Within ML-r2SCAN with hybrid band edges, a-Hf0.5Sc0.5O1.5N0.17/1L MoS2 (remark: a learned potential made the glass; this method failed a lab check) is found to have a CBO (Hf0.5Sc0.5O1.5N0.17 − MoS2) of 2.42 eV.
Within ML-r2SCAN+rVV10, amorphous Si71Mg29 oxynitride with 45% N (remark: a learned potential made the glass) is found to have a mass per unit volume of 2.83 g/cm³.
glassy Si-Al-O-N (cation ratio Si:Al = 92:8, N/(N+O) = 0.19) was studied in ML-r2SCAN+rVV10 (remark: a learned potential made the glass), where its formation energy relative to the pure elements equals -2.54 eV atom⁻¹.
Within ML-HSE06, Ca2CeIrO6 [P2_1/c, #14] is found to have a predicted band gap Eg of 1.36 eV.
Sc3LuO6 [P-3] (at 300 K) was studied in ML-r²SCAN, where its κL (isotopically pure) equals 8.1 W/m·K.
Within ML-PBEsol, La2ZnGa3 [Fmmm, #69] is found to have a predicted band gap Eg of 0.00 eV.
Within ML-HSE06+SOC, In0.125Ga0.875As0.125Sb0.875/AlAs0.25Sb0.75 on GaSb(001) (remark: this method failed a lab check) is found to have a CBO (AlAs0.25Sb0.75 − In0.125Ga0.875As0.125Sb0.875) of 0.51 eV.
B2P2O7F2 [P1, #1] was studied in ML-r²SCAN, where its ε_inf equals 2.31.
Co6Ir [I4/mmm, #139] was studied in ML-r²SCAN, where its K0 equals 222 GPa.
Within ML-r2SCAN+U, a neutral oxygen monovacancy (VO) in La2GaTaO6 [P2_1/c, #14] (O-rich) is found to have an energy of formation of 5.88 eV.
Within ML-r²SCAN, the GaAs(001)/Pd2Ga interface is found to have an interface energy of 0.94 J m⁻².
Within ML-r2SCAN+rVV10 with HSE06 band edges, the Fm-3m Rb2O(111)/F-43m ScPtSb(110) heterointerface is found to have a VBO (Rb2O − ScPtSb) of -1.02 eV.
A single manganese impurity atom in body-centered tetragonal indium was studied in ML-r²SCAN, where its E_sol relative to the pure solute element equals 0.41 eV.
Within ML-r2SCAN+D3, glassy As–Sb (53 at.% As and 47 at.% Sb) (remark: a learned potential made the glass) is found to have a predicted band gap excluding tail states of 1.10 eV.
the R-3m KNdTe2(0001)/P6_322 BaAl2O4(0001) heterointerface was studied in ML-r2SCAN+rVV10 with HSE06 band edges (remark: 4f levels left out), where its VBO (KNdTe2 − BaAl2O4) equals 2.92 eV.
Within ML-r2SCAN+rVV10, glassy TeNbTaTiOx (Te:Nb:Ta:Ti = 43:32:15:10) (remark: a learned potential made the glass) is found to have a mass per unit volume of 5.34 g/cm³.
the R-3m KSmS2(10-14)/P6_3mc GaN(11-20) heterointerface was studied in ML-r2SCAN+rVV10 with HSE06 band edges (remark: 4f levels left out), where its VBO (KSmS2 − GaN) equals -0.12 eV.
CdPtSeO6 [P-31c] was studied in ML-r2SCAN+rVV10 (remark: without LO-TO splitting), where its highest-frequency Γ mode without LO–TO splitting equals 718 cm⁻¹.
Within ML-r2SCAN+rVV10 with HSE06 band edges, Pm-3m ZrRu(110) on Pnma SrCaGe(001) (remark: this method failed a lab check) is found to have an n-type Schottky barrier of 0.47 eV.
Ta2Al3 [Fdd2, #43] was studied in ML-PBEsol, where its electron-phonon resistivity at 300 K equals 32.0 μΩ-cm.
The (110) surface of CoPtAs [Pnma] was studied in ML-r²SCAN, where its work function Φ equals 4.88 eV.
Within ML-r2SCAN with HSE06 band edges, a chlorine-on-oxygen substitution (ClO) in Al11O15N [P1, #1] (remark: further charges may be stable) is found to have a (0/−) CTL above the VBM of 5.67 eV.
melt-quenched amorphous In–Ge (82 at.% In and 18 at.% Ge) was studied in ML-r2SCAN+rVV10 (remark: a learned potential made the glass), where its mass per unit volume equals 6.46 g/cm³.
glassy Ge–Si–Te (29 at.% Ge, 38 at.% Si and 33 at.% Te) was studied in ML-r2SCAN+rVV10 (remark: a learned potential made the glass), where its Young modulus equals 48.6 GPa.
Fm-3m Pd(100) on R3c BaB2O4(11-20) was studied in ML-r2SCAN+rVV10 with HSE06 band edges (remark: this method failed a lab check), where its n-type Schottky barrier equals 3.34 eV.
Within ML-r2SCAN with hybrid band edges, amorphous Si1O1.45N0.36 on Si (remark: a learned potential made the glass; this method failed a lab check) is found to have a CBO (Si1O1.45N0.36 − Si) of 2.73 eV.
Within ML-r²SCAN, Ti13Sc2 [P42/mnm] is found to have a predicted band gap Eg of 0.00 eV.
Within ML-r2SCAN+rVV10, glassy SiLaInOx (Si:La:In = 57:37:6) (remark: a learned potential made the glass) is found to have a Young modulus of 75 GPa.
Within ML-HSE06, the (20-1) surface of LiNi4CoO6 [C2/m, #12] (from the bulk band edges) is found to have a VBM depth below vacuum of 5.49 eV.
An aluminum-on-barium substitution (AlBa) in Ba2Ge5N8 [Pmn2_1, #31] was studied in ML-r2SCAN with HSE06 band edges (remark: further charges may be stable), where its (+/0) CTL above the VBM equals 2.59 eV.
Within ML-r²SCAN, gold containing dissolved chlorine at 550 kelvin is found to have a segregation free energy at grain boundaries (ΔF_seg) of -0.54 eV.
Within ML-r2SCAN+rVV10, Al3Sc(111) on SrHfO3(001) (orthorhombic perovskite structure) (remark: this method failed a lab check) is found to have a work of separation of 1.37 J m⁻².